Values estimated by a neural network for possibly hypothetical materials.

ordered Zn0.2Mg0.8O (space group C2/m, no. 12), evaluated at temperature T = 300 K by ML-r²SCAN+U -> volumetric heat capacity at constant volume 3.35 MJ/(m³ K)
CsInHfBr6 (space group F-43m, no. 216), evaluated at temperature T = 300 K by ML-r²SCAN+rVV10 -> volumetric heat capacity at constant volume 1.06 MJ/(m³ K)
Ba2Sr6Mg2SiGe4 (space group P-4), at 300 K by ML-r²SCAN -> volumetric heat capacity at constant volume 1.21 MJ/(m³ K)
AuCuBiO4 (space group I-4), at 300 K by ML-r²SCAN -> volumetric heat capacity at constant volume 2.49 MJ/(m³ K)
Ge7CO16 (space group C2, no. 5), evaluated at temperature T = 300 K by ML-r²SCAN+U -> volumetric heat capacity at constant volume 2.06 MJ/(m³ K)
MnIn2TeSe3 (space group P1, no. 1), evaluated at temperature T = 300 K by ML-r²SCAN+rVV10 -> volumetric heat capacity at constant volume 1.36 MJ/(m³ K)
La2ZnPdO6 (space group P2_1/c, no. 14), evaluated at temperature T = 300 K by ML-r²SCAN -> volumetric heat capacity at constant volume 2.72 MJ/(m³ K)
AgSrVO4 (space group Pnma), at 300 K by ML-r²SCAN -> volumetric heat capacity at constant volume 2.26 MJ/(m³ K)
Gd2SnO5 (space group Pnma, no. 62), evaluated at temperature T = 300 K by ML-r²SCAN -> volumetric heat capacity at constant volume 2.33 MJ/(m³ K)
Zn3CrN4 (space group Pmn2_1, no. 31), evaluated at temperature T = 300 K by ML-r²SCAN -> volumetric heat capacity at constant volume 2.73 MJ/(m³ K)
NaP5Ir2 (space group R3m, no. 160), evaluated at temperature T = 300 K by ML-r²SCAN -> volumetric heat capacity at constant volume 2.08 MJ/(m³ K)
In3CrO6 (space group R-3, no. 148), evaluated at temperature T = 300 K by ML-r²SCAN+U -> volumetric heat capacity at constant volume 2.64 MJ/(m³ K)